Surrogate-model predictions

Formula	Space group	Case	Method	Remark	Result
ZnTe	-	vacancy-assisted diffusion of substitutional Ge on Zn sites, q = 0	estimated r2SCAN meta-GGA	-	migration barrier 1.74 eV
diamond-cubic Ge	Fd-3m	Bi on Ge's site next to interstitial Ni	ML-predicted HSE06 hybrid DFT	-	pairing energy (Bi_Ge⁺¹ + Ni_i⁰ -> (Bi_Ge–Ni_i)⁺¹, energy released on pairing) -0.1 eV
diamond (C)	-	pair made of Al on a lattice site and K on a lattice site (AlC–KC)	ML-HSE06 hybrid DFT	-	pairing energy (Al_C⁰ + K_C⁺¹ -> (Al_C–K_C)⁺¹, energy released on pairing) 5.16 eV
m-HfO2	-	pair made of a substitutional I impurity at the O site and a substitutional Ta impurity at the Hf site (IO–TaHf)	surrogate HSE06 hybrid DFT	shallow levels aren't counted	E_CBM - E(−1/−2) 0.4 eV